None of the values below was calculated or measured; each is a machine-learned estimate of what the named method would yield. Some random noise has been added.

The table lists the estimated DFT-HSE06 E_bind for neutral pair from neutral constituents (energy released on pairing) for Cu on La's site next to interstitial Al in rhombohedral LaAlO3 (R-3c) as about 7.95 eV.
Note on the sulfur–chlorine complex (S_i–Cl_i) in Si-I: binding energy (positive if they attract) (between neutral defects) with estimated DFT-HSE06 is about 0.21 eV.
According to estimated DFT-r2SCAN, the interface segregation energy (referenced to the dopant inside the semiconductor, negative if the best interface site attracts it) for a single beryllium atom replacing Si at the boundary between Si(111) and a film of Ti<sub>3</sub>Ga (remark: an idealized interface) equals about -1.38 eV.
Within estimated DFT-HSE06, the binding energy (positive if they attract) (between neutral defects) for Na on Zr's site next to interstitial Zr in HfZrO4 (Pc, an ordered alloy) comes to 9.7 eV.
The estimated DFT-r2SCAN functional places the relaxed film-substrate work of separation for Sb(0001) in contact with Mo-ended SrMoO<sub>3</sub>(001) (cubic perovskite structure) across an interface containing a sheet density of 8.8e14 hydrogen atoms per cm² (remark: not checked against measurements) at about 0.15 J/m2.
Estimated DFT-HSE06 total neutral-cluster binding energy for a vacancy with one Zn and three P on neighbouring lattice sites in Ge: 5.11 eV.
We report the estimated r2SCAN+rVV10 relaxed interfacial work of separation for Sc(0001)/VB(101) (CrB structure) with an amount of sulfur equivalent to 1/4 ML between film and substrate (remark: this method has passed no lab check, and failed one on pairs that react) as 3.9 J/m2.
What does estimated DFT-HSE06 give for the binding energy E_b (neutral pair from neutral constituents, positive = bound) of a silicon–lithium defect pair (Si_O–Li_i) in rutile tin dioxide (P4_2/mnm)? -0.6 eV.
